- K<sub>2</sub>Au<sub>2</sub>SnS<sub>4</sub> in #2, Br<sub>S</sub>: ML-DD-RSH-CAM (remark: further charges may be stable) (+/0) CTL above the VBM 2.17 eV
- C<sub>12</sub>H<sub>12</sub>Cu<sub>3</sub>N<sub>8</sub> in #2, V<sub>N</sub>: ML-DD-RSH-CAM (remark: further charges may be stable) (+/0) CTL above the VBM 2.40 eV
- W<sub>3</sub>Se<sub>5</sub>S<sub>5</sub> in #4, S<sub>W</sub>: ML-r2SCAN+rVV10 with HSE06 band edges (remark: further charges may be stable) (+/0) CTL above the VBM 0.28 eV
- Cu2ZnSiTe4 in I-42m, Tb-for-Cu substitution: ML-HSE (remark: further charges may be stable; 4f levels left out) (+/0) CTL above the VBM 0.65 eV
- ZnWO<sub>4</sub> in #88, F<sub>O</sub>: ML-r2SCAN with HSE06 band edges (remark: further charges may be stable) (+/0) CTL above the VBM 3.72 eV
- CrBi<sub>3</sub>P<sub>5</sub>O<sub>18</sub> in #1, H<sub>i</sub>: ML-DD-RSH-CAM (remark: further charges may be stable) (+/0) CTL above the VBM 3.26 eV
- Dy4Be3Al3As9 in P-3m1, As vacancy: ML-HSE (remark: further charges may be stable; 4f levels left out) (+/0) CTL above the VBM 0.61 eV
- HgCd<sub>2</sub>S<sub>3</sub> in #9, La<sub>Hg</sub>: ML-HSE (remark: further charges may be stable) (+/0) CTL above the VBM 1.51 eV